Predictions of a model fitted to DFT for materials that may not exist (not first-principles results):

an ML model of the study of a defect (r²SCAN+rVV10, against HSE06's band edges) run on RaAgAuGeS4 in No. 5, interstitial Pd atom (Pd_i) (remark: further charges may be stable) finished: defect formation energy at mid-gap under the most favorable growth conditions = 1.46 eV
ML-r²SCAN+rVV10 with HSE06 band edges run on CdAl2GeAs4 in I-42m, Cd on Al's site, in the growth that favours it most (remark: further charges may be stable) finished: defect formation energy E^f for a mid-gap Fermi level = 0.17 eV
an ML model of the study of a defect (r²SCAN, against HSE06's band edges) run on Li2Ca2GeSn2Te6 in No. 166, interstitial Cl atom (Cl_i) (remark: further charges may be stable) finished: defect formation energy at mid-gap under the most favorable growth conditions = 1.80 eV
ML-r²SCAN with HSE06 band edges run on Ca3SiO in No. 62, La-for-Ca substitution (LaCa), in the growth that favours it most (remark: further charges may be stable) finished: defect formation energy E^f for a mid-gap Fermi level = 0.35 eV
ML-r²SCAN+rVV10 with HSE06 band edges run on Cs2LaBiS4 in No. 10, Zr-for-La substitution (ZrLa), in the growth that favours it most (remark: further charges may be stable) finished: defect formation energy E^f for a mid-gap Fermi level = 0.11 eV
an ML model of the study of a defect (r²SCAN, against HSE06's band edges) run on BaTiO3 (BTO) in No. 99, interstitial H atom (H_i) (remark: further charges may be stable) finished: defect formation energy at mid-gap under the most favorable growth conditions = 0.48 eV
an ML model of the study of a defect (r²SCAN+rVV10, against HSE06's band edges, with one trapped carrier's self-interaction removed) run on CdIn4As4S in No. 160, interstitial N atom (N_i) (remark: further charges may be stable) finished: defect formation energy at mid-gap under the most favorable growth conditions = 3.62 eV
ML-r²SCAN+rVV10 with HSE06 band edges run on ordered Sb2Se1.5S1.5 in No. 26, Cl-for-Se substitution (ClSe), in the growth that favours it most (remark: further charges may be stable) finished: defect formation energy E^f for a mid-gap Fermi level = -0.03 eV
an ML model of the study of a defect (r²SCAN, against HSE06's band edges, with one trapped carrier's self-interaction removed) run on SiC in F-43m, As on Si's site (remark: further charges may be stable) finished: defect formation energy at mid-gap under the most favorable growth conditions = 1.03 eV
ML-r²SCAN+rVV10 with HSE06 band edges run on BeCdSn2As4 in No. 82, Cd-site vacancy (VCd), in the growth that favours it most (remark: further charges may be stable) finished: defect formation energy E^f for a mid-gap Fermi level = 1.53 eV
ML-r²SCAN+rVV10 with HSE06 band edges run on Rb3Mg3Tl2CuSe6 in No. 67, La-for-Rb substitution (LaRb), in the growth that favours it most (remark: further charges may be stable) finished: defect formation energy E^f for a mid-gap Fermi level = 2.19 eV
ML-r²SCAN with HSE06 band edges run on TiSnO4 in I41md, Sb on O's site, in the growth that favours it most (remark: further charges may be stable) finished: defect formation energy E^f for a mid-gap Fermi level = 2.11 eV
an ML model of the study of a defect (r²SCAN, against HSE06's band edges) run on Ca6Sn2O in No. 225, interstitial B atom (B_i) (remark: further charges may be stable) finished: defect formation energy at mid-gap under the most favorable growth conditions = 2.53 eV
an ML model of the study of a defect (r²SCAN+rVV10, against HSE06's band edges) run on C26H42N4 in P-1, interstitial O (remark: further charges may be stable) finished: defect formation energy at mid-gap under the most favorable growth conditions = 1.93 eV
ML-r²SCAN with HSE06 band edges run on RaHfO3 in Pbam, F on O's site, in the growth that favours it most (remark: further charges may be stable) finished: defect formation energy E^f for a mid-gap Fermi level = -1.18 eV
an ML model of the study of a defect (r²SCAN, against HSE06's band edges, with one trapped carrier's self-interaction removed) run on Hf7H9C2N13 in No. 13, K-for-H substitution (KH) (remark: further charges may be stable) finished: defect formation energy at mid-gap under the most favorable growth conditions = 2.65 eV
ML-r²SCAN with HSE06 band edges run on Ra5SrH3O8 in No. 12, antisite Sr on the Ra sublattice (SrRa), in the growth that favours it most (remark: further charges may be stable) finished: defect formation energy E^f for a mid-gap Fermi level = 0.02 eV
an ML model of the study of a defect (r²SCAN+rVV10, against HSE06's band edges, with one trapped carrier's self-interaction removed) run on Cs4PoS in P4/mmm, C on S's site (remark: further charges may be stable) finished: defect formation energy at mid-gap under the most favorable growth conditions = 3.77 eV
an ML model of the study of a defect (r²SCAN+rVV10, against HSE06's band edges) run on MgTe (magnesium telluride) in No. 194, Pd-for-Mg substitution (PdMg) (remark: further charges may be stable) finished: defect formation energy at mid-gap under the most favorable growth conditions = 1.04 eV
an ML model of the study of a defect (r²SCAN, against HSE06's band edges) run on BiTaO4 (bismuth tantalate) in No. 2, interstitial Co atom (Co_i) (remark: further charges may be stable) finished: defect formation energy at mid-gap under the most favorable growth conditions = 1.15 eV
ML-r²SCAN+rVV10 with HSE06 band edges run on CsSnS3 in P-1, N on S's site, in the growth that favours it most (remark: further charges may be stable) finished: defect formation energy E^f for a mid-gap Fermi level = 3.12 eV
ML-r²SCAN with HSE06 band edges run on enargite-type copper thiophosphate, C-for-S substitution (CS), in the growth that favours it most (remark: further charges may be stable) finished: defect formation energy E^f for a mid-gap Fermi level = 2.83 eV
ML-r²SCAN+rVV10 with HSE06 band edges run on Zn3TeS2 in Fdd2, Te vacancy, in the growth that favours it most (remark: further charges may be stable) finished: defect formation energy E^f for a mid-gap Fermi level = 2.17 eV
ML-r²SCAN+rVV10 with HSE06 band edges run on GaS in P-6m2, S vacancy, in the growth that favours it most (remark: further charges may be stable) finished: defect formation energy E^f for a mid-gap Fermi level = 1.61 eV
ML-r²SCAN with HSE06 band edges run on Sr3GeO5 in No. 130, Dy-for-Sr substitution (DySr), in the growth that favours it most (remark: further charges may be stable) finished: defect formation energy E^f for a mid-gap Fermi level = -0.03 eV
ML-r²SCAN with HSE06 band edges run on ordered AgSn0.5Ge0.5S2 in No. 31, N-for-S substitution (NS), in the growth that favours it most (remark: further charges may be stable) finished: defect formation energy E^f for a mid-gap Fermi level = 2.25 eV
ML-r²SCAN with HSE06 band edges run on SrSc2(SeO3)4 in No. 2, Y-for-Sr substitution (YSr), in the growth that favours it most (remark: further charges may be stable) finished: defect formation energy E^f for a mid-gap Fermi level = 1.54 eV
an ML model of the study of a defect (r²SCAN+rVV10, against HSE06's band edges) run on ordered AgIn0.5Ga0.5TeSe in No. 5, interstitial Mg atom (Mg_i) (remark: further charges may be stable) finished: defect formation energy at mid-gap under the most favorable growth conditions = 1.88 eV
ML-r²SCAN with HSE06 band edges run on SrO in P63/mmc, Sr vacancy, in the growth that favours it most (remark: further charges may be stable) finished: defect formation energy E^f for a mid-gap Fermi level = 0.45 eV
ML-r²SCAN+rVV10 with HSE06 band edges run on ordered Ga0.25Al0.75Sb in No. 215, Ge-for-Al substitution (GeAl), in the growth that favours it most (remark: further charges may be stable) finished: defect formation energy E^f for a mid-gap Fermi level = 0.51 eV
ML-r²SCAN+rVV10 with HSE06 band edges run on InSiNiBiS6 in No. 2, Zn-for-Ni substitution (ZnNi), in the growth that favours it most (remark: further charges may be stable) finished: defect formation energy E^f for a mid-gap Fermi level = 0.33 eV
an ML model of the study of a defect (r²SCAN, against HSE06's band edges) run on ordered ZnTe0.25S0.75 in No. 160, interstitial Li atom (Li_i) (remark: further charges may be stable) finished: defect formation energy at mid-gap under the most favorable growth conditions = 0.89 eV